Approximate values from a learned model for known or invented materials (not simulated directly).

When PdCu2Sb2 (space group P21/c) is calculated with ML-r²SCAN+rVV10, the bulk modulus K is 109 GPa.

When barium indium germanide (BaIn4Ge2) (space group P42/mnm, no. 136) is calculated with ML-r2SCAN, the bulk modulus K is 44 GPa.

When Tl2EuP4O12 (space group I-4, no. 82) is calculated with ML-r2SCAN, the bulk modulus K is 35 GPa.

When MnRhIrAl (space group F-43m) is calculated with ML-r2SCAN, the bulk modulus K is 222 GPa.

When intermetallic Nb2MoRu (space group Fm-3m, no. 225) is calculated with ML-r2SCAN, the bulk modulus K is 244 GPa.

When intermetallic Hf6FePb2 (space group P-3m1, no. 164) is calculated with ML-r2SCAN, the bulk modulus K is 109 GPa.

We ran ML-r2SCAN on yttrium gallium copper antimonide (Y5Ga3Cu10Sb2) (space group P2, no. 3) and found that its bulk modulus K is 98 GPa.

When intermetallic Hf2ZrIr9 (space group P4/mmm, no. 123) is calculated with ML-r2SCAN, the bulk modulus K is 295 GPa.

We ran ML-r²SCAN+U on AlO2 (space group I-42d) and found that its bulk modulus K is 53 GPa.

We ran ML-r2SCAN on SrZrZnGeAs4O16 (space group P21, no. 4) and found that its bulk modulus K is 69 GPa.

We ran ML-r2SCAN on CaBe9AlSiN9 (space group Cm, no. 8) and found that its bulk modulus K is 201 GPa.

When Rb4OI (space group P4/nmm, no. 129) is calculated with ML-r2SCAN, the bulk modulus K is 10 GPa.

When SrMgSb6As6Pd8 (space group Imm2, no. 44) is calculated with ML-r2SCAN, the bulk modulus K is 99 GPa.

When scandium nickel germanide (ScNi2Ge3) (space group I4/mmm, no. 139) is calculated with ML-r2SCAN, the bulk modulus K is 127 GPa.

When ReIr10Ge2 (space group I4/mmm) is calculated with ML-r2SCAN, the bulk modulus K is 316 GPa.

We ran ML-r2SCAN on iridium tin silicide (Ir4SnSi3) (space group Pm, no. 6) and found that its bulk modulus K is 195 GPa.

When intermetallic VRh6Ru (space group P4/mmm, no. 123) is calculated with ML-r2SCAN, the bulk modulus K is 284 GPa.

When intermetallic ZrZnBa4 (space group C2/m, no. 12) is calculated with ML-r2SCAN, the bulk modulus K is 12 GPa.

We ran ML-r2SCAN on Sc5Al2Ga2FeNi (space group Pbam, no. 55) and found that its bulk modulus K is 91 GPa.

When magnesium iron nickel germanide (Mg3Fe7Ni2Ge7) (space group C2/m, no. 12) is calculated with ML-r2SCAN, the bulk modulus K is 111 GPa.

We ran ML-r2SCAN on MgZr2Ga9 (space group Ccc2) and found that its bulk modulus K is 87 GPa.

When Al3Zn10In8Ga2Cu5Sn12 (space group Cmmm, no. 65) is calculated with ML-r2SCAN, the bulk modulus K is 63 GPa.

We ran ML-r2SCAN on intermetallic Ta2In9 (space group P21/c, no. 14) and found that its bulk modulus K is 71 GPa.

We ran ML-r2SCAN on titanium molybdenum carbide (Ti2Mo2C3) (space group C2/m, no. 12) and found that its bulk modulus K is 238 GPa.

When lanthanum lead chloride (LaPb2Cl11) (space group Ibam, no. 72) is calculated with ML-r2SCAN, the bulk modulus K is 14 GPa.

We ran ML-r2SCAN on intermetallic ScMo2Mn9 (space group R-3m, no. 166) and found that its bulk modulus K is 87 GPa.

When rubidium iron mercury fluoride (Rb6Fe2Hg3F16) (space group Cm, no. 8) is calculated with ML-r2SCAN, the bulk modulus K is 44 GPa.

We ran ML-r2SCAN on Zn2CoSi18Ni6 (space group P4/nmm, no. 129) and found that its bulk modulus K is 154 GPa.

We ran ML-r2SCAN on Cu5MgC8 (space group P-1) and found that its bulk modulus K is 138 GPa.

When intermetallic La2MgTa4 (space group P4/mbm, no. 127) is calculated with ML-r2SCAN, the bulk modulus K is 74 GPa.

We ran ML-r2SCAN on Tm6Ni3Sb8Pd3 (space group I-43d, no. 220) and found that its bulk modulus K is 97 GPa.

When Si7S4 (space group I-42m, no. 121) is calculated with ML-r2SCAN, the bulk modulus K is 45 GPa.